Estimates, from a fitted model

# ML-estimated atomic volume Ω [Å³/atom]
AlP(TeO4)2 | 13.11
P4/nmm HBiPd2O4 | 12.59
Cu3Bi(SeO3)2O2N | 13.66
CsMn6H3N2O6 | 12.33
Rb3Ta2Br9 | 32.2
Co3Sb2Br4S4 | 23.7
P2Pr2Si3 | 21.1
PrAgSe2 | 25.2
AgAlSe2F6 | 15.19
Ba6Gd2Mo3Se18 | 28.1
P21/c RbH6W2C2NO4 | 11.90
LiPSe3 | 23.4
Tb4MnS6O | 20.0
Sr2LaI3NCl | 32.3
Rb2TlAsF6 | 20.1
Ba3Ge3Mo2O12 | 15.36
Ba2Zn2P2O | 22.1
R-3m Sn2Co3Se0.69O1.31 | 14.44
Br2C9ClH5IO2 | 15.19
S5N2Cl2O6 | 18.16
BaEu2CuO5 | 14.10
P21/c Hg3H7Fe9O | 10.55
TlZnAs | 23.5
ClH9OP | 11.77
Sr2Cu2C2N2O5 | 13.55
HoBe12 | 9.59
Sr2CoGe0.75Si1.25O7 | 14.01
RbSmInAs2HO9 | 14.36
P41212 Lu2Ge2Te7 | 31.0
Cmcm EuGe3Ni2 | 17.23
Gd2GeSO4 | 14.85
YZnMg | 22.9